Estimates, from a fitted model

ML-estimated highest phonon frequency ω_max [cm⁻¹]:
K3O4P | 1032
Hg5NiO6 | 637
Sc2SrBa2Te6 | 228
Mn2Cr2C10Br2O11 | 1813
SnAg2CdMn2Te6 | 204
Tm3GeTe3PO15 | 978
Cu3SiO2(VO4)2 | 1090
Dy2LiI5 | 235
Al(ClO3)3 | 1127
DyInFe2O6 | 671
CuSe2Pd | 233
Er3Si3S2NO7 | 1103
Co2Pr3O9 | 656
SbBr5 | 270
Co1.5Al0.5O3 | 739
Cr2NaCs3O8 | 931